Rough figures, taken from calculations and perturbed at random

approximate HSE06 run on monoclinic HfO2, single Nb atom replacing Hf paired with the Ba_Hf substitutional defect at nearest-neighbour distance (remark: the host may rearrange around Ba_Hf–Nb_Hf(+2); a lower state of Ba_Hf–Nb_Hf(+2) may be missing; the host may rearrange around Ba_Hf–Nb_Hf(+1)) finished: transition level below conduction band (+2/+1) = 5.41 eV
approximate HSE06 run on hexagonal La2O3, nearest-neighbour pair of Sr occupying one La site and Zr occupying one La site (remark: the host may rearrange around Sr_La–Zr_La(-1)) finished: ε(0/-1) measured down from the conduction band edge = 0.6 eV
approximate HSE06 run on monoclinic ZrO2, complex of a Ge_Zr substitution and a La_Zr substitution finished: E_C − ε(0/-1) = 4.36 eV
approximate HSE06 run on ZB GaAs, As atom occupying a Ga site paired with Be substituting for Ga finished: transition level below conduction band (0/-1) = 0.36 eV
approximate HSE06 run on Hf0.5Zr0.5O2 in hafnia's polar orthorhombic form, with Hf and Zr in alternate (001) planes, O monovacancy and Ga occupying one Hf site side by side finished: E_C − ε(-1/-2) = 0.28 eV
approximate HSE06 run on bulk hexagonal BN, Si on B's site next to a vacancy of N (remark: Si_B–v_N(0) has rearranged away from the named sites) finished: +1/0 transition level relative to the CBM (downward) = 3.68 eV
approximate HSE06 run on wurtzite BeO, vacancy of Be next to a vacancy of Be (remark: v_Be–v_Be can rearrange into a lower defect) finished: energy of the 0/-1 transition below the conduction band bottom = 7.87 eV
approximate HSE06 run on β-Ga2O3, N occupying one O site immediately neighbouring substitutional Zr on the Ga site finished: CBM-referenced depth of ε(+1/0) = 2.61 eV
approximate HSE06 run on wurtzite AlN, Si substituting for Al paired with a vacant N site (remark: Si_Al–v_N(+4) may not be converged) finished: energy of the +4/+2 transition below the conduction band bottom = 5.45 eV
approximate HSE06 run on 4H-SiC in P63mc, Be_Si-Ga_Si pair finished: transition level below conduction band (-2/-3) = 1.6 eV
approximate HSE06 run on θ-Al2O3 in C2/m, vacancy of Al next to interstitial H (remark: v_Al–H_i(-4) may not be converged) finished: transition level below conduction band (-2/-4) = 0.3 eV
approximate HSE06 run on diamond cubic Si in Fd-3m, vacant Si site as a nearest neighbour of a vacant Si site finished: transition level below conduction band (0/-1) = 0.05 eV